Estimates, from a fitted model

For each compound: ML-estimated mean atomic volume [Å³]; ML-estimated formation enthalpy per atom [eV per atom]
UC10S4Cl4O2 = 20.4, -0.34
MoO2U = 13.78, -2.43
monoclinic B5FLiO11Th [P21/c, No. 14] = 10.92, -2.95
MnPTh3F·2H2O = 13.50, -2.01
NaO5PU = 13.58, -3.05
Nd2U2Se9 = 24.6, -1.58
B4Ru3Th = 11.98, -0.53
SnTh = 30.4, -0.70
TlNaNpSe3 = 28.0, -1.25
Ca2O9PuSe3 = 15.10, -2.17
SrUGeO6 = 14.84, -2.92
H6Mo5O27U3 = 14.33, -2.12
Rb4Te16U3 = 36.1, -0.79
GaPu2 = 22.9, -0.46
N4O22P4Te20U3 = 21.4, -1.24
Au3Ir4Np2Si9Sr6 = 21.1, -0.74